{"formula": "tetragonal PdAg₂Ga₂Se₅", "sg": "I4̄2d, #122", "case": "V_Ag migration, ion charge: 1, path: the easiest", "xc": "ML-HSE06 on a learned potential's paths", "migration barrier E_m [eV]": 0.41}
{"formula": "hexagonal Ti₂Ge₃Pd₃Ru₃", "sg": "P6/mmm, #191", "case": "Ge hopping between interstitial positions, path: the easiest", "xc": "ML-r2SCAN on a learned potential's paths", "migration barrier E_m [eV]": 0.75}